These calculated values have been blurred a little, so none is exact

| Formula | Symmetry | Case | Theory | Result |
|---|---|---|---|---|
| monoclinic hafnium dioxide | P2$_{1}$/c | yttrium-for-hafnium substitution complexed with a titanium-for-hafnium substitution | approximate HSE06 | binding energy of the complex (positive if bound) for (Ti$_{Hf}$–Y$_{Hf}$)$^{-}$ formed from Ti$_{Hf}^{0}$ + Y$_{Hf}^{-}$ -0.3 eV |
| 4H-SiC | P63mc | Ga on Si's site next to Mg on Si's site | approximate HSE06 | binding energy of the complex (positive if bound) for (Ga$_{Si}$–Mg$_{Si}$)$^{-}$ formed from Ga$_{Si}^{-}$ + Mg$_{Si}^{0}$ 0.14 eV |
| beta-Ga2O3 | C2/m | F on O's site next to Li on Ga's site | approximate HSE06 | double donor level (2+/+) above E$_{v}$ 0.33 eV |
| silicon | - | interstitial oxygen atom complexed with a selenium substitutional | approximate HSE06 | binding energy of the complex (positive if bound) for neutral defects -0.11 eV |